Estimated by a model fitted to DFT

- wurtzite AlN in P6₃mc, complex formed by the Mn interstitial and the Al vacancy: ML-HSE06 hybrid DFT binding energy of the complex for (V_Al–Mnᵢ)•• from V_Al× + Mnᵢ•• (positive = bound) 4.42 eV
- cubic In₂O₃, complex formed by the N interstitial and substitutional S on the O site: ML-estimated HSE06 hybrid DFT (remark: shallow levels aren't counted) transition level (+/−) above Ev 2.24 eV
- ZnTe in F4̄3m, migration of the Pt interstitial, zinc-blende, neutral charge state: estimated r2SCAN meta-GGA migration barrier 0.63 eV
- cubic Y₂O₃ in Ia3̄, complex formed by substitutional Zn on the Y site and substitutional Sr on the Y site: ML-estimated HSE06 hybrid DFT (remark: shallow levels aren't counted) double acceptor level (−/2−) above Ev 1.46 eV
- monoclinic HfO2 in P21/c, S on O's site next to interstitial Be: estimated HSE06 hybrid DFT (remark: shallow levels aren't counted) transition level (6+/4+) above Ev 1.09 eV
- m-ZrO₂, complex formed by the N interstitial and substitutional Mg on the Zr site: estimated HSE06 hybrid DFT binding energy of the complex for Fermi level at the host's own trapped hole's level (positive = bound) 1.33 eV
- anatase TiO₂ in I4₁/amd, complex formed by substitutional Mg on the Ti site and substitutional K on the Ti site: estimated HSE06 hybrid DFT (remark: shallow levels aren't counted) transition level (−/3−) above Ev 1.47 eV
- wurtzite GaN in P6₃mc, complex formed by a Ga interstitial and substitutional Be on the Ga site: ML-HSE06 hybrid DFT binding energy of the complex for (Be_Ga–Gaᵢ)•• from Be_Ga′ + Gaᵢ••• (positive = bound) 4.18 eV
- zinc-blende GaP in F-43m, vacancy of Ga next to interstitial Cl: ML-estimated HSE06 hybrid DFT binding energy of the complex for neutral pair from neutral constituents (positive = bound) 2.72 eV
- ZnSe in F4̄3m, V_Zn-mediated Mn_Zn diffusion, zinc-blende, 2- charge state: ML-r2SCAN meta-GGA migration barrier 1.37 eV
- diamond-cubic Ge in Fd3̄m, Cr-vacancy complex: ML-predicted HSE06 hybrid DFT binding energy of the complex for (Cr_Ge–V_Ge)′ from Cr_Ge× + V_Ge′ (positive = bound) 1.05 eV
- HfZrO4 in Pc, Al on Hf's site next to a vacancy of Hf, an ordered alloy: estimated HSE06 hybrid DFT (remark: shallow levels aren't counted) transition level (−/3−) above Ev 1.88 eV
- rutile SnO₂, complex formed by substitutional Zn on the Sn site and substitutional Ge on the Sn site: surrogate HSE06 hybrid DFT (remark: shallow levels aren't counted) donor level (+/0) above Ev 0.48 eV
- alpha-Al₂O₃ in R3̄c, complex formed by substitutional Li on the Al site and substitutional As on the O site: estimated HSE06 hybrid DFT (remark: shallow levels aren't counted) acceptor level (0/−) above Ev 2.95 eV
- AlAs in F4̄3m, migration of the Mo interstitial, zinc-blende, 2+ charge state: estimated r2SCAN meta-GGA migration barrier 1.43 eV
- rhombohedral LaAlO₃ in R3̄c, complex formed by substitutional Sc on the Al site and substitutional Ge on the Al site: ML-HSE06 hybrid DFT (remark: shallow levels aren't counted) donor level (+/0) above Ev 4.97 eV
- zinc-blende GaAs in F4̄3m, complex formed by substitutional O on the As site and substitutional Cl on the As site: surrogate HSE06 hybrid DFT binding energy of the complex for neutral pair from neutral constituents (positive = bound) 1.07 eV
- periclase (MgO), complex formed by the Co interstitial and substitutional Cd on the Mg site: ML-estimated HSE06 hybrid DFT binding energy of the complex for (Cd_Mg–Coᵢ)• from Cd_Mg× + Coᵢ• (positive = bound) 0.21 eV
- diamond cubic Si in Fd3̄m, complex formed by the Na interstitial and the F interstitial: ML-estimated HSE06 hybrid DFT binding energy of the complex for neutral pair from neutral constituents (positive = bound) 1.5 eV
- GaSb in F-43m, Pd migration by the interstitial mechanism, zinc-blende, charge +1: estimated r2SCAN meta-GGA migration barrier 0.22 eV
- C in Fd-3m, Te on C's site next to interstitial Cr: estimated HSE06 hybrid DFT (remark: shallow levels aren't counted) transition level (4+/3+) above Ev 0.17 eV
- SrTiO₃ in I4/mcm, migration of the Mo interstitial, tetragonal, 3+ charge state: estimated HSE06 hybrid DFT migration barrier 2.47 eV
- cubic InP in F4̄3m, complex formed by the In vacancy and substitutional Ag on the In site: estimated HSE06 hybrid DFT (remark: shallow levels aren't counted) donor level (+/0) above Ev 0.08 eV
- 2H-WSe₂ in P6₃/mmc, complex formed by substitutional P on the Se site and substitutional Ge on the W site: ML-predicted HSE06 hybrid DFT (remark: shallow levels aren't counted) acceptor level (0/−) below Ec 1.23 eV
- wurtzite ZnO, complex formed by substitutional C on the Zn site and substitutional C on the O site: ML-estimated HSE06 hybrid DFT binding energy of the complex for (C_O–C_Zn)•• from C_O× + C_Zn•• (positive = bound) 1.89 eV
- InGaZnO4 in P2/m, Sc on Ga's site next to Ta on Zn's site, an ordered alloy: estimated HSE06 hybrid DFT (remark: shallow levels aren't counted) triple donor level (3+/2+) above Ev 2.37 eV
- molybdenite (MoS₂) in P6₃/mmc, complex formed by substitutional Sn on the Mo site and substitutional N on the S site: ML-HSE06 hybrid DFT binding energy of the complex for (N_S–Sn_Mo)′′′ from N_S′ + Sn_Mo′′ (positive = bound) -0.75 eV
- 4H-SiC in P63mc, Pt on Si's site next to Ti on Si's site: estimated HSE06 hybrid DFT (remark: shallow levels aren't counted) double acceptor level (−/2−) above Ev 2.48 eV
- BAs in F4̄3m, migration of the vanadium interstitial, zinc-blende, neutral charge state: surrogate r2SCAN meta-GGA migration barrier 2.54 eV
- beta-Ga2O3 in C2/m, Mg on Ga's site next to Sr on Ga's site: surrogate HSE06 hybrid DFT binding energy of the complex for neutral pair from neutral constituents (positive = bound) 0.64 eV
- α-quartz GeO2 in P3121, La on Ge's site next to P on Ge's site: ML-predicted HSE06 hybrid DFT (remark: shallow levels aren't counted) donor level (+/0) above Ev 1.39 eV
- A-type La₂O₃, complex formed by the La vacancy and substitutional B on the La site: ML-predicted HSE06 hybrid DFT (remark: shallow levels aren't counted) transition level (−/3−) above Ev 1.64 eV